Properties predicted by machine learning for known or invented materials:

Y$_{3}$ScO$_{6}$ in Ia$\bar{3}$, N substitutional on O (N$_{O}$) by ML-r²SCAN with HSE06 band edges (remark: further charges may be stable) => transition level above valence band (0/-1) 2.31 eV